According to ML-r²SCAN, LiIr2P2 [No. 139] has an electrical resistivity at 300 K of 32.9 μΩ-cm.
According to ML-r²SCAN, a vanadium aluminum carbide/Cd2SeTe (001) Schottky junction has an interfacial energy per unit area (γ_int) of 0.40 J/m2.
According to an ML model of a learned potential, melt-quenched amorphous (SiO2)0.595(Y2O3)0.133(Sc2O3)0.133(TiO2)0.139 has a specific mass of 3.36 g/cm^3.
According to ML-GW (G0W0 from r2SCAN), Pb2GeS4 [No. 14] has an estimated bandgap of 3.02 eV.
At the ML-r2SCAN+rVV10 with HSE06 band edges level, a Nb vacancy in Rb2AgNbSe4 [No. 70] (remark: further charges may be stable) shows an ε(+/0) − E_v of 0.99 eV.
According to ML-r2SCAN+rVV10, LiCrP2S7 [No. 5] has a shear modulus μ of 14.8 GPa.
According to ML-r2SCAN+U, a neutral Co vacancy in KCeCoF6 [No. 163] (Co-rich limit) has a formation enthalpy of 2.27 eV.
At the ML-r2SCAN+rVV10 with HSE06 band edges level, the tetragonal barium tungstate (001)/cubic zirconia (111) interface shows a valence band offset E_v(BaWO4) − E_v(ZrO2) of -1.01 eV.
At the ML-r2SCAN+rVV10 level, Y at infinite dilution in P [No. 166] shows a solution enthalpy referenced to the pure solute element of -1.09 eV.
According to ML-r2SCAN+rVV10, cubic zinc selenide (100)/cubic lead sulfide (100) (remark: this method failed a lab check) has a work of interfacial separation of 0.71 J/m2.
According to ML-HSE, Ti6In2CO [No. 225] has an estimated bandgap of 0.00 eV.
According to ML-r²SCAN, a hafnium diboride/β-Ga2O3 (-201) Schottky junction has an interfacial energy per unit area (γ_int) of -1.55 J/m2.
At the ML-r2SCAN, quasi-harmonic to first order level, SrLaAgS3 [No. 11] shows a r²SCAN orientation-averaged coefficient of linear thermal expansion at 300 K of 14.7 ×10⁻⁶ K⁻¹.
According to ML-r²SCAN, paired Fe-on-Ti and Ti-on-Fe antisites in Ti2Fe [No. 189] (charge: 0) has a close anti-site pair energy of 1.00 eV.
At the ML-r2SCAN+rVV10 with HSE06 band edges level, the orthorhombic Na2PtO2 (010)/orthorhombic molybdenum trioxide (100) interface shows a valence band offset E_v(Na2PtO2) − E_v(MoO3) of 2.21 eV.
According to ML-r²SCAN, Ta4VRe4Ge5 [No. 38] has a free-carrier plasma frequency of 2.25 eV.
At the ML-r2SCAN, quasi-harmonic to first order level, ThSn2N [No. 129] shows a r²SCAN orientation-averaged coefficient of linear thermal expansion at 300 K of 13.4 ×10⁻⁶ K⁻¹.
According to ML-r²SCAN, Ti4CrCoInSb [Pmm2] has a bulk modulus B_0 of 112 GPa.
According to ML-r2SCAN+rVV10, HgIn2SnAs4 [R-3] has an estimated bandgap of 0.00 eV.
At the ML-HSE level, a (11-20)-oriented surface of ZnHfO3 [No. 167] (from the bulk band edges) shows an ionization potential of 8.12 eV.
According to ML-r²SCAN, the Ni3Mo/amorphous hafnium silicate interface, with 4.5 O/nm² at the interface (remark: a learned potential made the glass) has an unrelaxed work of adhesion of 1.53 J/m2.
According to ML-r²SCAN, CeY2Mg3Ti6Pt12 [P4/mmm] has an orientation-averaged linear expansion coefficient α(300 K) of 10.6 ×10⁻⁶ K⁻¹.
At the ML-r²SCAN level, Zn2Be11S12 [C2] shows a shear modulus μ of 60 GPa.
At the ML-HSE06 + spin-orbit coupling level, Al0.5625Ga0.4375P/In0.25Ga0.75P on Al0.8125Ga0.1875P(001) (remark: this method failed a lab check) shows a conduction band offset E_c(In0.25Ga0.75P) − E_c(Al0.5625Ga0.4375P) of 0.27 eV.
At the ML-r2SCAN+rVV10 level, a (120)-oriented surface of CdIn4As4Te [No. 82] shows an ionization potential of 5.15 eV.
At the ML-r²SCAN level, melt-quenched amorphous Y2O3–Nb2O5 (90 mol% Y2O3, 10 mol% Nb2O5) (remark: a learned potential made the glass) shows a dielectric constant κ (static) of 19.6.
At the ML-r2SCAN+rVV10 level, melt-quenched amorphous (B2O3)0.55(SiO2)0.45 (remark: a learned potential made the glass) shows a gravimetric density of 2.05 g/cm^3.
According to ML-r2SCAN+rVV10, amorphous Ge20Sb11Se69 (remark: a learned potential made the glass) has a gravimetric density of 4.42 g/cm^3.
At the ML-r²SCAN level, a (001)-oriented surface of NaYZrO4 [No. 113] shows a surface energy γ of 0.61 J/m2.
At the ML-r2SCAN+rVV10 level, Al-ended aluminum diboride (0001) covered by titanium nitride (001) (remark: this method failed a lab check) shows a work of separation (WoS) of 1.56 J/m2.
According to ML-DD-RSH-CAM with spin-orbit coupling, YInSe3 [No. 62] has an estimated bandgap of 1.77 eV.
At the ML-r²SCAN level, Y3PtGa5 [No. 189] shows a shear modulus μ of 67 GPa.